Estimates, from a fitted model

ML-estimated highest optical phonon frequency [cm⁻¹]
Sr2MgZr2O7: 762
NaSb2Sn2: 179
Ho2SO4: 916
Tm3P5Pd2O19: 1189
Sr0.8Ba0.2C6: 1552
Eu2MgTeO6: 710
NaNb(GeO3)3: 988
Mn2H16S2O17: 3425
Fe2RuO4 (Fd-3m, No. 227): 641
EuIn2As0.12P1.88: 286
Ba2Na0.8Li0.2IO6 (Fm-3m, No. 225): 732
I2BeCl4: 636
Mn3Si2Se6: 524
Tm2NbScO7: 872
SrIn2S2: 252
TlC2N3 (Cmcm): 2343
MnPO3: 1107
K2B2Pt: 1269
ordered Sr1.5Ca0.5SnO3 (P-3m1, No. 164): 598
Nb2TlBi2F17: 704
Co2.94Ni0.06Sn2S2: 394
LiBr0.17Cl0.83: 237
Zn2FeH6: 1967
Na4CdP2: 338